Machine-learning estimates, not calculations

Co(0001) (P6₃/mmc)/SrSn(010) (Cmcm) stack by ML-estimated r²SCAN+rVV10 → work of separation (WoS) 1.59 J m⁻²
Y(0001) on SrMoO3(110) (cubic perovskite structure) by ML-estimated r²SCAN+rVV10 (remark: this method has passed no lab check, and failed one on pairs that react) → interfacial cleavage energy 3 J m⁻²
Os(0001)/KBr(110) interface by ML-estimated r²SCAN+rVV10 (remark: this method failed a lab check: a work of adhesion's change between two substrates) → interfacial cleavage energy 0.54 J m⁻²
Fm-3m HfC(100) on I-43d Y2C3(100) by ML-estimated r²SCAN+rVV10 → work of separation (WoS) 1.67 J m⁻²
Cd(101̄1) (P6₃/mmc)/LiF(100) (Fm3̄m) stack by ML-estimated r²SCAN+rVV10 (remark: this method failed a lab check: work of separation) → work of separation (WoS) 0.31 J m⁻²
ZrSi₂(010) (Cmcm)/NiAs(101̄0) (P6₃/mmc) stack by ML-estimated r²SCAN+rVV10 → work of separation (WoS) 2.76 J m⁻²
Pd₃Te₂(010) (Cmcm)/BN(0001) (P6₃/mmc) stack by ML-estimated r²SCAN+rVV10 (remark: this method failed a lab check: work of separation) → work of separation (WoS) 0.43 J m⁻²
TaO₂(110) (P4₂/mnm)/NaAlF₄(010) (Cmcm) stack by ML-estimated r²SCAN+rVV10 (remark: this method failed a lab check: work of separation) → work of separation (WoS) 0.43 J m⁻²
ZnSnAs₂(110) (I4̄2d)/AlAs(110) (F4̄3m) stack by ML-estimated r²SCAN+rVV10 → work of separation (WoS) 1.74 J m⁻²
Si(110) (Fd3̄m)/Dy₂O₂Te(103) (I4/mmm) stack by ML-estimated r²SCAN+rVV10 → work of separation (WoS) 1.44 J m⁻²
Fe(110)/N-terminated Ti₃AlN(001) interface by ML-estimated r²SCAN+rVV10 (remark: this method has passed no lab check, and failed one on pairs that react) → interfacial cleavage energy 3.67 J m⁻²
TaSb₂(001) (C2/m)/LaSb₅O₁₂(101̄4) (R3̄m) stack by ML-estimated r²SCAN+rVV10 (remark: this method failed a lab check: work of separation) → work of separation (WoS) 3.09 J m⁻²
P42/mnm MoO2(101) on Pm-3m YbHg(110) by ML-estimated r²SCAN+rVV10 → work of separation (WoS) 2.71 J m⁻²
P63/mmc PdTe(0001) on C2221 Y3TaO7(110) by ML-estimated r²SCAN+rVV10 (remark: this method failed a lab check: work of separation) → work of separation (WoS) 0.91 J m⁻²
Tm(101̄1) (P6₃/mmc)/Ru(101̄0) (P6₃/mmc) stack by ML-estimated r²SCAN+rVV10 → work of separation (WoS) 4.45 J m⁻²
Au(001)/LaScO₃(100) interface by ML-estimated r²SCAN+rVV10 (remark: this method failed a lab check: a work of adhesion's change between two substrates) → interfacial cleavage energy 1.07 J m⁻²
LaMg₂(100) (Fd3̄m)/MnPd(001) (P4/mmm) stack by ML-estimated r²SCAN+rVV10 → work of separation (WoS) 2.67 J m⁻²
Ho(101̄0) (P6₃/mmc)/Sr₃P₂O₈(011̄2) (R3̄m) stack by ML-estimated r²SCAN+rVV10 (remark: this method failed a lab check: work of separation) → work of separation (WoS) 1.38 J m⁻²
Ta₂B(001) (I4/mcm)/Mg₂Sn(111) (Fm3̄m) stack by ML-estimated r²SCAN+rVV10 (remark: this method failed a lab check: work of separation) → work of separation (WoS) 1.81 J m⁻²
LaSn₃(100) (Pm3̄m)/BAs(111)B (F4̄3m) stack by ML-estimated r²SCAN+rVV10 (remark: this method failed a lab check: work of separation) → work of separation (WoS) 1.87 J m⁻²
Ni₃Sn₄(001) (C2/m)/NbN(101̄0) (P6̄m2) stack by ML-estimated r²SCAN+rVV10 → work of separation (WoS) 1.95 J m⁻²
ScPd₃(110) (Pm3̄m)/BaPdS₂(010) (Cmcm) stack by ML-estimated r²SCAN+rVV10 (remark: this method failed a lab check: work of separation) → work of separation (WoS) 1.69 J m⁻²
ZnGa₂Te₄(001) (I4̄)/CdP₂(100) (Pna2₁) stack by ML-estimated r²SCAN+rVV10 → work of separation (WoS) 0.76 J m⁻²
TiGa₃(001) (I4/mmm)/Zr₂Ni(110) (I4/mcm) stack by ML-estimated r²SCAN+rVV10 → work of separation (WoS) 3.43 J m⁻²
Nb₅Te₄(110) (I4/m)/MgO(100) (Fm3̄m) stack by ML-estimated r²SCAN+rVV10 (remark: this method failed a lab check: work of separation) → work of separation (WoS) 0.31 J m⁻²
MoP(101̄1) (P6̄m2)/GaSe(0001) (P6̄m2) stack by ML-estimated r²SCAN+rVV10 (remark: this method failed a lab check: work of separation) → work of separation (WoS) 0.73 J m⁻²
ScS(100) (Fm3̄m)/MoGe₂(001) (Pnma) stack by ML-estimated r²SCAN+rVV10 → work of separation (WoS) 1.76 J m⁻²
SnF₃(110) (Fm3̄m)/AgGaTe₂(110) (I4̄2d) stack by ML-estimated r²SCAN+rVV10 → work of separation (WoS) 0.36 J m⁻²
Pm-3m TbHg(111) on Pnma BeAl2O4(100) by ML-estimated r²SCAN+rVV10 (remark: this method failed a lab check: work of separation) → work of separation (WoS) 2.57 J m⁻²
Ti₃InN(100) (Pm3̄m)/Ta₂C(0001) (P3̄m1) stack by ML-estimated r²SCAN+rVV10 → work of separation (WoS) 4.16 J m⁻²
TaSi₂(0001) (P6₄22)/Ti₃SiC₂(0001) (P6₃/mmc) stack by ML-estimated r²SCAN+rVV10 → work of separation (WoS) 4.81 J m⁻²
TiAl(101) (P4/mmm)/Co(101̄0) (P6₃/mmc) stack by ML-estimated r²SCAN+rVV10 → work of separation (WoS) 4.58 J m⁻²